{"compound": "amorphous Si0.83La0.14Al0.03O1.018N0.598", "method": "ML-r²SCAN+rVV10", "remark": "a learned potential made the glass", "density [g/cm³]": 3.33}
{"compound": "amorphous Sb10Sn5Te85", "method": "ML-r²SCAN+rVV10", "remark": "a learned potential made the glass", "density [g/cm³]": 5.89}
{"compound": "amorphous NbO1.438N0.708", "method": "ML-r²SCAN+rVV10", "remark": "a learned potential made the glass", "density [g/cm³]": 4.84}
{"compound": "amorphous 77.3TeO2-22.7La2O3 (mol%)", "method": "ML-r²SCAN+rVV10", "remark": "a learned potential made the glass", "density [g/cm³]": 5.63}
{"compound": "amorphous Ni79N14Mo7", "method": "ML-DFT (r2SCAN)", "remark": "a learned potential made the glass", "density [g/cm³]": 8.59}
{"compound": "amorphous Si0.69Al0.2Zr0.11O1.312N0.392", "method": "ML-r²SCAN+rVV10", "remark": "a learned potential made the glass", "density [g/cm³]": 2.94}
{"compound": "amorphous Ta38Te62", "method": "ML-r²SCAN+rVV10", "remark": "a learned potential made the glass", "density [g/cm³]": 8.38}
{"compound": "amorphous Ge17Te69Se14", "method": "ML-r²SCAN+rVV10", "remark": "a learned potential made the glass", "density [g/cm³]": 5.29}
{"compound": "amorphous 56.1Al2O3-17.9MgO-19.5GeO2-6.5K2O (mol%)", "method": "ML-r²SCAN+rVV10", "remark": "a learned potential made the glass", "density [g/cm³]": 3.23}
{"compound": "amorphous Al53Zn47 oxide", "method": "ML-r²SCAN+rVV10", "remark": "a learned potential made the glass", "density [g/cm³]": 4.07}
{"compound": "amorphous Si66La29Al5 oxynitride with 41% N", "method": "ML-r²SCAN+rVV10", "remark": "a learned potential made the glass", "density [g/cm³]": 4.10}
{"compound": "amorphous Fe55Ni22P11O12", "method": "ML-DFT (r2SCAN)", "remark": "a learned potential made the glass", "density [g/cm³]": 7.16}